Predictions of a model fitted to DFT for real and hypothetical materials (not first-principles results)

InGaAs (43.75% In)–GaAsSb (75% Sb) heterointerface (substrate: InP(110)) / ML-HSE06+SOC (remark: this method failed a lab check) / hole barrier from the first layer into the second layer -0.6 eV
RhIrNi [Pmmn] / ML-DFT (r2SCAN) / estimated band-gap energy 0.0 eV
LaCoMn2 [Cmcm], (001) surface / ML-DFT (r2SCAN) / E_vac − E_F 3.4 eV
Fe4MgV (331) surface [F-43m] / ML-DFT (PBEsol) / E_vac − E_F 4.1 eV
amorphous GeAsSbS (atomic ratio Ge:As:Sb:S = 7:14:7:72) / an ML model of a learned potential / mass density 2.8 g/cm^3
R-3m PtTe(0001) on Fd-3m Si(111) / ML-r²SCAN+rVV10 (remark: this method failed a lab check) / work of separation (WoS) 1.4 J m⁻²
Pt3Ru3Ta2 (102) surface [Pmmm] / ML-DFT (r2SCAN) / surface energy σ 2.9 J m⁻²
Al3Ca3N5 (1-21) surface [P-1] / ML-DFT (r2SCAN) / IP 3.4 eV